Estimates, from a fitted model

Table. ML-estimated linear thermal expansion coefficient [10⁻⁶ K⁻¹].
CsGaO2 | 14.5
Tl₃V₂FeTeO₁₀ | 14.2
Cs₃Ag(MoO₄)₂ | 26.0
CsSiFeSe₄ | 19.3
Sc₆GaPC₄ | 9.6
Te₀.₈₃Mn₀.₁₇ | 22.8
Ba₂DyS₆P | 13.9
LaCr0.7Mg0.3O3 | 9.3
K₃PrSb₂ (P3̄m1) | 25.3
Co0.97Cr0.03 | 13.3
Cd0.84Mg0.16 | 27.7
Sc2C3N6 | 7.6
KGd₄Au₂ | 19.9
RbCuS | 26.7
YVBi₂SO₆ | 10.9
K₂Pd₀.₂₅Pt₀.₇₅Br₄ | 44.0
Na₂BeSnS₄ | 16.7
CuInS₀.₁₆Te₁.₈₄ | 9.1
Sr₃V₂Cu₈O₁₆ | 11.4
KZnS₂ | 21.5
K₅AgSb₂ | 33.3
AgGaCr4Se8 | 8.6
EuAlTlSe₃ | 12.8
KPdAuF₆ | 23.9